These calculated values have been blurred a little, so none is exact

monoclinic HfO2, W in place of one Hf atom paired with a H_i interstitial by approximate HSE06 → binding energy (Fermi level at mid-gap) -0.25 eV